# Learned estimates of DFT results for known or invented materials (not first-principles results)

According to ML-r²SCAN+rVV10, the (1-11) surface of GdSi5H10Cl5 in P1 has an E_vac − E_VBM of 6.21 eV. At the ML-DFT-r2SCAN level, LaNbRhB2 in F222 shows a plasma energy of 2.93 eV. According to ML-r²SCAN+rVV10 with HSE06 band edges, F-43m InSb (111)B grown on R-3 La4Ti3O12 (0001), fit 2 has a valence band step from La4Ti3O12 to InSb of 3.36 eV. At the ML-r²SCAN on a learned potential's paths level, P vacancy hopping in orthorhombic Ta2P3 in Pnma, orthorhombic (path: the easiest) shows an E_mig of 1.03 eV. According to ML-DFT-r2SCAN, the (110) surface of Ra2BeSi2O7 in C2/c has an E_vac − E_VBM of 5.81 eV. According to an ML model of the study of adsorption in HSE06+D4 (starting from r²SCAN's structures), the (102) tetragonal GaZn2CuTe4 surface in I-42m, tetragonal has a ΔE_ads of O (HSE06-D4) of 1.81 eV. According to ML-r²SCAN+rVV10 with HSE06 band edges, a N dopant on a Te site (N_Te) in monoclinic Co3Nb2Mn3K3Te10C in P2_1/c, monoclinic (remark: further charges may be stable) has a (-1/0) defect level above the top of the valence band of 0.27 eV. According to ML-r²SCAN+rVV10 with HSE06 band edges, Rh (001) deposited on MgTiO3 (0001) has an electron barrier height of 1.98 eV. At the ML-r²SCAN with hybrid band edges level, Al2Ti2O7 on a GaAs substrate (remark: a learned potential made the glass; this method failed a lab check) shows a CBO (barrier for electrons) of 1.06 eV. According to ML-HSE06 + SOC, In0.25Ga0.75As/MgSe0.9375Te0.0625 on GaAs(001) (remark: this method failed a lab check) has a valence band step from MgSe0.9375Te0.0625 to In0.25Ga0.75As of 1.47 eV. At the ML-DFT-r2SCAN level, a-Hf63Ni27P10 (at.%) (remark: a learned potential made the glass) shows a gravimetric density of 12.57 g/cm³. According to ML-r²SCAN with HSE06 band edges, a N dopant on an O site (N_O) in trigonal Hf7Ca2O16 in P-31c, trigonal (remark: further charges may be stable) has a (-1/0) defect level above the top of the valence band of 1.82 eV. According to ML-DFT-r2SCAN, monoclinic Ir4ZnRh in C2/m, monoclinic has a compression modulus of 306 GPa. At the ML-DFT-r2SCAN level, triclinic Ba2Cu2Si6Ru3Pt2 in P1, triclinic (remark: without LO-TO splitting) shows a highest-frequency Γ mode without LO–TO splitting of 414 1/cm. At the ML-r²SCAN+rVV10 with HSE06 band edges level, a P6/mmm NbAu2 (11-20)/F-43m GaP (100) Schottky contact (remark: this method failed a lab check) shows an electron barrier height of 1.49 eV. At the ML-r²SCAN with HSE06 band edges level, the Sc self-interstitial (Sc_i) in rhombohedral Sc2S3 in R-3c, rhombohedral (defect formation energy minimized over growth conditions) (remark: further charges may be stable) shows a defect formation energy E^f for a mid-gap Fermi level of -0.90 eV. At the ML-r²SCAN with HSE06 band edges level, TiNi2Ga/InAlAs2 (110) (remark: this method failed a lab check) shows an electron barrier height of 0.33 eV. According to ML-r²SCAN with HSE06 band edges, ScZn/β-Ga2O3 (100) (remark: this method failed a lab check) has an electron barrier height of 0.00 eV. According to ML-r²SCAN+rVV10, the (102) surface of Na2BaSiS4 in I-42m has an E_vac − E_VBM of 4.61 eV. At the ML-DFT-r2SCAN level, monoclinic TiNaKF6 in Pc, monoclinic (remark: without LO-TO splitting) shows a highest-frequency Γ mode without LO–TO splitting of 641 1/cm. According to ML-DFT-r2SCAN, orthorhombic In3RuAg4 in Pmm2, orthorhombic has a plasma energy of 4.51 eV. At the ML-DFT-r2SCAN level, orthorhombic Ga2Mg2Sr in Cmm2, orthorhombic shows a ΔEf of -0.34 eV/atom. According to ML-HSEsol, Tl2SeCl4 in P4/mmm (remark: without LO-TO splitting) has a highest-frequency Γ mode without LO–TO splitting of 288 1/cm. According to ML-DFT-HSE06, orthorhombic Li8As2Se in Immm, orthorhombic has a predicted bandgap energy of 1.87 eV.